compound	space group	method	formation energy [eV per atom]
GeTaS3	Pnma, #62	ML-DFT (r2SCAN)	-0.77
CaCoB4Ir4Pd3	P21/m	ML-DFT (r2SCAN)	-0.41
LuSbO3	P21/c, #14	ML-DFT (r2SCAN)	-2.63
Cu2RhSeS2	C2/m, #12	ML-DFT (r2SCAN)	-0.32